Rough figures, taken from calculations and perturbed at random.

Approximate r2SCAN+rVV10 with HSE06 band edges predicts the valence band step from Ga₂Te₅ to GeO₂ for P42/mnm GeO2(101) on I4/m Ga2Te5(121) to be -2.28 eV.
Q: What is the approximate HSE06 with spin–orbit coupling valence band step from ZnS₀.₁₈₇₅Te₀.₈₁₂₅ to MgSe for the MgSe–ZnTe₀.₈₁₂₅S₀.₁₈₇₅ heterointerface on InP(001)? A: -1.68 eV.
The short answer is that the approximate HSE06 binding energy Eb (energy released on pairing) for neutral defects for a N–vacancy defect pair (NP–VGa) in GaP (remark: N_P–v_Ga can rearrange into a lower defect; v_Ga can rearrange into a lower defect) is about -0.30 eV.
Approximate r2SCAN+rVV10 puts the unrelaxed W_sep for 1L-MoS₂ contacted by VSe₂ at 0.14 J/m^2.
With exchange and correlation described by approximate HSE06, the binding energy Eb (energy released on pairing) for neutral defects for a C–Mg defect pair (CO–MgSi) in α-quartz SiO₂ (remark: the host may rearrange around Mg_Si(0)) is 4.60 eV.
Evaluating the monovacancy formation energy for vacancy-assisted diffusion of substitutional Ni on Ta sites in bcc Ta with approximate r²SCAN gives about 3.0 eV.
With the approximate HSE06 functional, the (2-/-) double acceptor level below the conduction band for a Be–Sc defect pair (BeSi–ScSi) in 4H-SiC (P6₃mc) (remark: Be_Si–Sc_Si can rearrange into a lower defect) works out to 1.3 eV.
In the approximate HSE06 description of C incorporated on Ge or Si sites at the boundary between the Ge layer and the underlying Si(111) (1.95×10¹⁴ cm⁻²), the impurity energy at the interface relative to the Ge interior is -0.20 eV.
What does approximate r²SCAN give for the energy of the highest-lying transition state in which the impurity atom moves of vacancy-assisted diffusion of substitutional F on O sites in tetragonal ZrO₂ (triply positive) (remark: The guest and the vacancy have formal charges of one sign, so they may repel, and be kept together only by the definition)? 0.5 eV.
In this work, the binding energy Eb (energy released on pairing) for Sn_In (q = +1) + V_In (q = -1) → (Sn_In-V_In) (q = 0) for Sn on In's site next to a vacancy of In in zinc-blende InP (F-43m) (remark: Sn_In–v_In(0) can rearrange into a lower defect; Sn_In–v_In can rearrange into a lower defect; v_In can rearrange into a lower defect) at the approximate r²SCAN level is about 0.26 eV.
Going by approximate r²SCAN, the minimum energy found with respect to the nearest pair for charge +4 and defect–defect distance 4.31 Å for a F–Mo defect pair (FO–MoIn) in cubic In₂O₃ should be about -0.3 eV.
The predicted Schottky barrier height for holes for CaSi in contact with Si (111), with interfacial Se (remark: this method failed its lab check), using approximate r2SCAN with HSE06 band edges, is 0.63 eV.
We report the approximate HSE06 (+/2+) double donor level above the valence band for Al on Zr's site next to Si on Hf's site in HfZrO4 (Pc, an ordered alloy) (remark: the host may rearrange around Al_Zr–Si_Hf(+1); the host may rearrange around Al_Zr–Si_Hf(+2)) as about 0.80 eV.
Applied to P on Si's site next to a vacancy of Si in HfSiO4 (I41/amd) (remark: P_Si–v_Si can rearrange into a lower defect; v_Si can rearrange into a lower defect), approximate HSE06 gives the binding energy Eb (energy released on pairing) for P_Si (q = +1) + V_Si (q = -1) → (P_Si-V_Si) (q = 0) as about 0.24 eV.
Result for S migration by the vacancy mechanism in Ga2O3 (C2/m, β-phase, on O's site, paired with a vacancy of O, charge 0), approximate r²SCAN level, energy of the highest-lying transition state in which the impurity atom moves: about 3.2 eV.
The approximate r²SCAN minimum energy found with respect to the nearest pair for charge -1 and defect–defect distance 4.85 Å for a C–F defect pair (CO–FO) in monoclinic ZrO₂ is 0.34 eV.
The [0 0 1] migration barrier that approximate HSE06 assigns to Co diffusing interstitially in zircon-type ZrSiO₄ (singly positive, unpaired electrons: 2) (remark: By the program's test, r2SCAN's top is a crossing of two electronic states, and not a smooth saddle) is 0.77 eV.
